This document contains no calculations or measurements, only machine-learned estimates of what each named method would give. Some random noise has been added.

For Mg(0001) on CrB-type YSi(010) with an amount of Ti equivalent to 0.82 ML between them (remark: this method has passed no lab check, and failed one on pairs that react), the surrogate r2SCAN+rVV10 relaxed work of separation (cost per unit area of detaching the film, with the impurity on the more favourable face) is 2.2 J/m².
The short answer is that the surrogate r2SCAN relaxed film-substrate work of separation for Au(111)/C40-type TaSi2(11-21) with 2.6e14 Al atoms per square centimetre between film and substrate (remark: not checked against measurements) is about 1.8 J/m².
For Co(0001)/TiO2(100) (rutile structure) with Cl at an areal density of 8.6 nm^-2 between film and substrate (remark: not checked against measurements), the relaxed work of adhesion at the surrogate r2SCAN level of theory is about 0.2 J/m².
System: the interface between Mg(0001) and Hf-ended SrHfO3(101) (orthorhombic perovskite structure) containing 3.8 C atoms per square nanometre (remark: not checked against measurements); functional: surrogate r2SCAN; separation energy per unit area (after relaxation, impurity kept on the side that minimizes the energy): about 0.8 J/m².
For the work of separation (relaxed, with the impurity staying on whichever surface gives the lower energy) for the Mo(110)/quartz-type SiO2(0001) interface after the addition of 4.9 N atoms per square nanometre (remark: this method failed a lab check: a work of adhesion's change between two substrates), the surrogate r2SCAN+rVV10 value is about 0.41 J/m².
